Surrogate-model predictions

Crystal  Method  Remark  Interfacial work of separation [J m⁻²]
Co₂Al₉(101) grown on Na₂PtO₂(011)  ML-predicted r²SCAN+rVV10  this method failed a lab check: work of separation  1.15
Ag(100) grown on RbHoSe₂(10-11)  ML-predicted r²SCAN+rVV10  this method failed a lab check: work of separation  0.67
Be(10-11) grown on NiAs(10-10)  ML-predicted r²SCAN+rVV10  -  1.94
Sr₂Nb₅O₉(001) grown on Si(100)  ML-predicted r²SCAN+rVV10  this method failed a lab check: work of separation  1.3
Fm-3m ZrC(100) on Cmce Bi2TeO6(010)  ML-predicted r²SCAN+rVV10  this method failed a lab check: work of separation  2.34
Pd(110) grown on VB(010)  ML-predicted r²SCAN+rVV10  -  4.68
Fd-3m Co3O4(100) on I-42d ZnGeAs2(100)  ML-predicted r²SCAN+rVV10  -  2.36
BaAg₅(10-10) grown on Li₃P(0001)  ML-predicted r²SCAN+rVV10  this method failed a lab check: work of separation  0.9
Fd-3m ZnGa2O4(100) on Fm-3m NaH(100)  ML-predicted r²SCAN+rVV10  -  1.18
I4/mmm Y2BiO2(001) on I41/amd TiO2(112)  ML-predicted r²SCAN+rVV10  this method failed a lab check: work of separation  2.43
TaMoN(001) grown on Zr₃AlN(021)  ML-predicted r²SCAN+rVV10  -  2.78
Cd(0001) on Ti-ended Ti3SiC2(0001) (312 MAX structure)  ML-predicted r²SCAN+rVV10  this method has passed no lab check, and failed one on pairs that react  3.06
W₂C(101) grown on Fe(110)  ML-predicted r²SCAN+rVV10  -  4.42
OsSb₂(110) grown on YScO₃(100)  ML-predicted r²SCAN+rVV10  -  0.69
WB(112) grown on Zr₂Ni(101)  ML-predicted r²SCAN+rVV10  -  4.29
Pt(111) grown on TiGa₃(001)  ML-predicted r²SCAN+rVV10  -  4.45
Im-3m Nb(100) on P4/mmm MnIr(101)  ML-predicted r²SCAN+rVV10  -  4.22
Ag₂F(01-11) grown on MgCl₂(0001)  ML-predicted r²SCAN+rVV10  this method failed a lab check: work of separation  0.36
P4/mmm BaNb4O6(001) on Fd-3m CoAl2O4(100)  ML-predicted r²SCAN+rVV10  this method failed a lab check: work of separation  2.02
R-3m Pt3Te4(0001) on P63/mmc PtSn(10-10)  ML-predicted r²SCAN+rVV10  -  0.74
rock salt-type BaO(110)/Au(111) interface  ML-predicted r²SCAN+rVV10  this method failed a lab check: a work of adhesion's change between two substrates  0.85
MgI₂(0001) grown on SrCeN₂(10-14)  ML-predicted r²SCAN+rVV10  -  0.42
Pm-3m HfIr3(100) on Fm-3m YH2(110)  ML-predicted r²SCAN+rVV10  -  3
Ge₂ON₂(100) grown on CuGaS₂(101)  ML-predicted r²SCAN+rVV10  -  1.71
BaZnF₄(010) grown on Ba₂PbO₄(001)  ML-predicted r²SCAN+rVV10  -  0.78
P4/mmm PdHg(111) on P-3m1 HfS2(0001)  ML-predicted r²SCAN+rVV10  this method failed a lab check: work of separation  0.83
ZrW₂(110) grown on YB₁₂(110)  ML-predicted r²SCAN+rVV10  -  6.97
ScB₂(10-11) grown on TaB₂(10-12)  ML-predicted r²SCAN+rVV10  -  3.14
tetragonal BaTiO₃(110) grown on LaCuOSe(100)  ML-predicted r²SCAN+rVV10  -  1.11
P63mc AlN(10-10) on Fddd Ag2SO4(111)  ML-predicted r²SCAN+rVV10  -  1.71
Gd₂BiO₂(103) grown on VH₂(111)  ML-predicted r²SCAN+rVV10  -  1.13
PtGe(011) grown on tetragonal MoO₂(101)  ML-predicted r²SCAN+rVV10  -  1.46